Estimated by a model fitted to DFT

Within ML-r2SCAN+rVV10, P63/m Nb3S4(10-10) on Pm-3m ErMg(110) is found to have a separation work of 2.26 J/m^2.
LiGa(111) on top of rhombohedral MoS2(0001) was studied in ML-r2SCAN+rVV10 (remark: this method failed a lab check: work of separation), where its separation work equals 0.52 J/m^2.
Im-3m Mo(110) on P63/mmc PtSb(10-10) was studied in ML-r2SCAN+rVV10, where its separation work equals 2.8 J/m^2.
MnIr(112) on top of Li2CeP2(10-11) was studied in ML-r2SCAN+rVV10 (remark: this method failed a lab check: work of separation), where its separation work equals 2.29 J/m^2.
Within ML-r2SCAN+rVV10, P-3m1 PtTe2(0001) on I4/mcm Hf2Ge(112) is found to have a separation work of 2.02 J/m^2.
Within ML-r2SCAN+rVV10, Ca(111) on TaN-ended Ta2N(11−21) (ε-Fe2N structure) (remark: this method has passed no lab check, and failed one on pairs that react) is found to have an ideal work of separation (W_sep) of 1.99 J/m^2.
Fd-3m YIr2(100) on I4/mmm MoSi2(001) was studied in ML-r2SCAN+rVV10, where its separation work equals 4.09 J/m^2.
Fm-3m NbN(100) on R-3m RbHoSe2(10-14) was studied in ML-r2SCAN+rVV10 (remark: this method failed a lab check: work of separation), where its separation work equals 0.83 J/m^2.
Nb(110) bonded to Li-terminated LiAlO2(101) was studied in ML-r2SCAN+rVV10 (remark: this method failed a lab check: a work of adhesion's change between two substrates), where its ideal work of separation (W_sep) equals 0.98 J/m^2.
Within ML-r2SCAN+rVV10, Ag(100) on top of BiInO3(110) (remark: this method failed a lab check: work of separation) is found to have a separation work of 0.72 J/m^2.
Within ML-r2SCAN+rVV10, hexagonal ZnS(0001)A on top of Li3As(0001) is found to have a separation work of 0.55 J/m^2.
Within ML-r2SCAN+rVV10, Au(001) bonded to Nb-terminated NbB2(0001) (remark: this method has passed no lab check, and failed one on pairs that react) is found to have an ideal work of separation (W_sep) of 4.31 J/m^2.
Co(0001) on BaO-ended BaSnO3(001) (cubic perovskite structure) was studied in ML-r2SCAN+rVV10 (remark: this method failed a lab check: a work of adhesion's change between two substrates), where its ideal work of separation (W_sep) equals 0.83 J/m^2.
Within ML-r2SCAN+rVV10, La3TaO7(001) on top of ZrMo2O8(001) is found to have a separation work of 1.16 J/m^2.
Within ML-r2SCAN+rVV10, I41/amd YSi2(101) on P4/mmm FePt(001) is found to have a separation work of 4.79 J/m^2.
Within ML-r2SCAN+rVV10, AlTi4N3(0001) on top of Tm(10-10) is found to have a separation work of 3.16 J/m^2.